crystal, theory, remark, ideal work of separation [J m⁻²]
Zn(0001) on VN(110) (rock salt structure), ML-r²SCAN+rVV10, this method failed a lab check, 2.0
Cu(111) on In2O3(11−20) (corundum structure), ML-r²SCAN+rVV10, this method failed a lab check, 1.5
Rh(001) on LaInO3(010) (orthorhombic perovskite structure), ML-r²SCAN+rVV10, this method failed a lab check, 2.5
Ru(0001)–ThH2-type Pt₂Si(112) interface, ML-r²SCAN+rVV10, this method failed a lab check, 4.0
Mo(110)–zircon-type YPO₄(100) interface, ML-r²SCAN+rVV10, this method failed a lab check, 1.0
AgMg(110)–rock salt-type NbN(110) interface, ML-r²SCAN+rVV10, this method failed a lab check, 2.3
Ce(111) on Y2Si2O7(111) (thortveitite structure), ML-r²SCAN+rVV10, this method failed a lab check, 1.4
W(110) on TaSi2(10−11) (C40 structure), ML-r²SCAN+rVV10, this method failed a lab check, 4.5
AgMg(110)–Pb-terminated tetragonal perovskite-type PbTiO₃(100) interface, ML-r²SCAN+rVV10, this method failed a lab check, 0.7
Rh(001)–ζ-Fe2N-type Mo₂C(111) interface, ML-r²SCAN+rVV10, this method failed a lab check, 4.6
Cd(0001)–VSi-terminated A15-type V₃Si(001) interface, ML-r²SCAN+rVV10, this method failed a lab check, 2.2
Os(0001)–orthorhombic perovskite-type LaScO₃(100) interface, ML-r²SCAN+rVV10, this method failed a lab check, 1.7
Sn(100)–rock salt-type BaO(001) interface, ML-r²SCAN+rVV10, this method failed a lab check, 0.7
Cu(001)–SiO₂(001) (α-cristobalite type) interface, ML-r²SCAN+rVV10, this method failed a lab check, 1.7
Ni(001)–anti-rutile-type Ti₂N(110) interface, ML-r²SCAN+rVV10, this method failed a lab check, 4.1
Pt3Sn(111) on Al-ended Ta2AlC(0001) (211 MAX structure), ML-r²SCAN+rVV10, this method failed a lab check, 3.9